Estimates for ideal, clean interfaces

1. Cu<sub>2</sub>GeS<sub>3</sub>(010) [Cc] with a ZrO<sub>2</sub>(110) [Pca2<sub>1</sub>] overlayer: ML-estimated r²SCAN+rVV10 W<sub>sep</sub> 1.3 J/m2
2. P4/nmm ZrS(001) on Pnma SrIn2O4(001): ML-estimated r²SCAN+rVV10 (remark: this method failed a lab check: work of separation) W<sub>sep</sub> 1.1 J/m2
3. InAs(100) [F-43m] with a VB(010) [Cmcm] overlayer: ML-estimated r²SCAN+rVV10 (remark: this method failed a lab check: work of separation) W<sub>sep</sub> 3.1 J/m2
4. I41/amd Sn(110) on Fm-3m PbS(110): ML-estimated r²SCAN+rVV10 (remark: this method failed a lab check: work of separation) W<sub>sep</sub> 0.8 J/m2
5. rock salt-type ZrC(001) covered by Na(110): ML-estimated r²SCAN+rVV10 (remark: this method has passed no lab check, and failed one on pairs that react) W<sub>sep</sub> 0.9 J/m2
6. Fe<sub>2</sub>O<sub>3</sub>(10-11) [R-3c] with a FeNi<sub>3</sub>(100) [Pm-3m] overlayer: ML-estimated r²SCAN+rVV10 (remark: this method failed a lab check: work of separation) W<sub>sep</sub> 2.3 J/m2
7. Ge(111) [Fd-3m] with a CuInSe<sub>2</sub>(101) [I-42d] overlayer: ML-estimated r²SCAN+rVV10 W<sub>sep</sub> 1.2 J/m2
8. TbHg(111) [Pm-3m] with a SrGa<sub>4</sub>(112) [I4/mmm] overlayer: ML-estimated r²SCAN+rVV10 W<sub>sep</sub> 2 J/m2